Values estimated by a neural network for possibly hypothetical materials (not calculations):

We ran ML-r²SCAN on MnAuGa [Pnma] and found that its intrinsic resistivity at 300 K is 28.5 μΩ cm.
When Rh2Si [Pnma] is calculated with ML-r²SCAN, the intrinsic resistivity at 300 K is 54 μΩ cm.
When Au3Si [I4/mmm] is calculated with ML-PBEsol, the intrinsic resistivity at 300 K is 21.1 μΩ cm.
When IrPdAl4 [C2/m] is calculated with ML-r²SCAN, the intrinsic resistivity at 300 K is 12.4 μΩ cm.
When Dy5Sc2Mn9 [Immm] is calculated with ML-r²SCAN, the intrinsic resistivity at 300 K is 144 μΩ cm.
We ran ML-PBEsol on ScMn6In2O12 [P4/n] and found that its intrinsic resistivity at 300 K is 76 μΩ cm.
When IrGe2 [Pmna] is calculated with ML-PBEsol + spin-orbit coupling, the intrinsic resistivity at 300 K is 44.4 μΩ cm.
When Sr2ZnGe2 [C2/m] is calculated with ML-r²SCAN, the intrinsic resistivity at 300 K is 90 μΩ cm.
We ran ML-r²SCAN on V3Cr3Ga2 [R32] and found that its intrinsic resistivity at 300 K is 63 μΩ cm.
When GaRu [Pm-3m] is calculated with ML-r²SCAN, the intrinsic resistivity at 300 K is 9.1 μΩ cm.
We ran ML-PBEsol on Co4Sb4AsP3O4 [Amm2] and found that its intrinsic resistivity at 300 K is 40.0 μΩ cm.
When TiRh4 [I4/mmm] is calculated with ML-r²SCAN, the intrinsic resistivity at 300 K is 19.2 μΩ cm.
We ran ML-r²SCAN on YNiGa5 [P4/mmm] and found that its intrinsic resistivity at 300 K is 15.6 μΩ cm.
When CaAsP [Amm2] is calculated with ML-r²SCAN, the intrinsic resistivity at 300 K is 38.1 μΩ cm.
When KRh2P2 [I4/mmm] is calculated with ML-r²SCAN, the intrinsic resistivity at 300 K is 19.9 μΩ cm.
When Ta2CrB2 [P4/mbm] is calculated with ML-r²SCAN, the intrinsic resistivity at 300 K is 28.6 μΩ cm.